Learned estimates of DFT results for known or invented materials.

We ran ML-r²SCAN on Mg6CAu (I4/mmm, No. 139) and found that its ρ_0λ along the best axis is 14 ×10⁻¹⁶ Ω m². When C14H15Se2HgRu3 (P-1, No. 2) is calculated with ML-HSE, the predicted SOC-corrected band gap is 2.2 eV.